Machine-learning estimates, not calculations

## MgSiAs<sub>2</sub> (110)/InOF (100)
surrogate r2SCAN+rVV10 results
separation work: 2.46 J m-2